Estimates, from a fitted model

# ML-estimated characteristic Debye temperature [K]; ML-estimated volume per atom [Å³]
MnRhP3 = 500 14.52
SmTe2Au (No. 166) = 170 28.8
Co2Ge3 = 380 14.00
CdSi2(BSe4)2 (No. 62) = 220 23.3
Sr3Rh4Ge13 = 280 19.52
YbFe2 = 270 16.15
LaNi0.92Fe0.08Ga2 = 290 19.73
YbSn2Au2 = 160 23.0